Estimates, from a fitted model

For each compound: ML-estimated elastic stiffness c_11 [GPa]; ML-estimated Debye temperature [K]
Rb<sub>2</sub>KBiCl<sub>6</sub>: 31.4 160
ErAl<sub>6.86</sub>C<sub>0.14</sub>Fe<sub>5</sub>: 240 503
BaNaF3: 101 352
Ca<sub>0.8</sub>Sr<sub>0.2</sub>MgC<sub>2</sub>O<sub>6</sub>: 206 552
TaB<sub>12</sub>: 470 861
Ta<sub>0.9</sub>Hf<sub>0.1</sub>: 255 246
Mo<sub>0.19</sub>V<sub>0.81</sub>: 254 371
KNaWO4: 65 280
La8Cd6Ge9: 121 278
TbCuCl: 101 249
NbB<sub>4</sub>: 545 879
NbC<sub>0.8918</sub>N<sub>0.0182</sub>: 615 750
RbEuF<sub>3</sub>: 79 253
Sr<sub>2</sub>NiO<sub>2</sub>Cs<sub>2</sub>Se<sub>2</sub>: 62 173
P<sub>3</sub>Sn<sub>0.828</sub>Ge<sub>0.092</sub>: 102 306
Tl<sub>3</sub>Pb<sub>5</sub>F<sub>19</sub>: 76 186
ZrC0.846S0.094: 410 637
LuCd<sub>6</sub>: 99 212
BaNa<sub>2</sub>O<sub>2</sub>: 105 375
CaPd: 82 234
Ti<sub>0.2</sub>Nb<sub>0.8</sub>B<sub>2</sub>: 604 896
Ga<sub>0.69</sub>Y<sub>0.31</sub>N: 251 497
Rh<sub>0.19</sub>Ru<sub>0.81</sub>: 524 512
TbGa<sub>2</sub>Co<sub>2</sub>C (space group I4/mmm, tetragonal): 233 359
Ni<sub>3</sub>P<sub>2</sub>N<sub>2</sub>F<sub>10</sub>: 108 403
V<sub>3</sub>Y: 130 260
Tl4TeHgSe2: 39.4 111
EuSiF6: 75 312
Rb<sub>3</sub>IO<sub>5</sub>: 48.8 213
SnCl<sub>4</sub> (space group I-43m, cubic): 13.0 128
Cs1.5K0.5PdI2Cl4: 17.8 129
TlCrTeO<sub>6</sub> (space group P-31c, trigonal): 238 359